Rough figures, taken from calculations and perturbed at random.

Density functional theory with approximate PBE0 puts the charge-state transition level (1+/0) referenced to the VBM for the complex formed by a N-on-O substitution and a Sc-on-Mg substitution in periclase (MgO) at about 2.1 eV.
Approximate r2SCAN with HSE06 band edges puts the barrier height Φ$_{Bp}$ for Pd2B on β-Ga2O3(100) (remark: this method failed its lab check) at about 3.5 eV.
Evaluating the migration energy in the (0 0 1) plane for As migration by the interstitial mechanism in WSe2 (P63/mmc, bulk 2H, charge +1, unpaired electrons: 2) (remark: r2SCAN's barrier changed by -0.17 eV from the smaller supercell to the larger, so it may not be converged in the cell's size) with approximate r2SCAN gives about 0.1 eV.
The migration energy along [0 0 1] that approximate r2SCAN assigns to Mo interstitial migration in zircon-type ZrSiO$_{4}$ (I4$_{1}$/amd, No. 141, 6+ charge state) is 1.37 eV.
For reference, the approximate HSE06 energy at the substitutional site in the third Si atomic layer relative to the main interface site for P in place of Ge or Si at the interface of Ge on Si(110) (1.59×10¹⁴ per cm²) is about 0.03 eV.
Result for Se_i in the a-Ti$_{0.50}$Si$_{0.50}$ layer of a contact to Si (site 1, coordination 4 Ti + 5 Si, sample 14), approximate r2SCAN (VASP, relaxed) level, change in electron Schottky barrier height: 0.21 eV.
Approximate r2SCAN energy at the Si site in bulk Si$_{0.25}$Ge$_{0.75}$ relative to the main interface site for Te in place of Ge or Si at the interface of Ge on Si0.25Ge0.75(001) (1.59×10¹⁴ per cm²) (remark: the alloy is an ordered stand-in): 0.05 eV.
Approximate r2SCAN puts the lowest total energy found for defects 3.64 Å apart minus that of the nearest pair in the -1 charge state for the complex formed by a B-on-Al substitution and a C-on-N substitution in wurtzite AlN at 0.50 eV.
Approximate r2SCAN | a (10-13) ruthenium grain boundary decorated with an interstitial C atom in void 1 and a substitutional S atom on the dilated lattice site | average segregation energy per defect | -1.37 eV
Estimated pair binding energy for neutral defects (energy cost of separating the pair) for Al on Zr's site next to interstitial F in monoclinic ZrO2 (P21/c) (remark: Al_Zr–F_i(0) can rearrange into a lower defect; Al_Zr–F_i can rearrange into a lower defect; the host may rearrange around F_i(0); F_i can rearrange into a lower defect) (approximate HSE06): about 1.87 eV.
The short answer is that the approximate r2SCAN+rVV10 interface separation energy for α-GaGeTe(0001) with a cubic PbS(111) overlayer is 0.22 J m⁻².
In the case of the junction between KTaO$_{3}$ and SrHfO$_{3}$ on a (001) SrHfO$_{3}$ substrate (remark: this method failed a lab check: barrier for electrons), the conduction band offset (SrHfO$_{3}$ relative to KTaO$_{3}$) from approximate dielectric-dependent hybrid+SOC is 2.44 eV.
The short answer is that the approximate HSE06 pair binding energy for neutral defects (energy cost of separating the pair) for the complex formed by a Zr-on-Sc substitution and interstitial H in C-type Sc$_{2}$O$_{3}$ is about 3.68 eV.
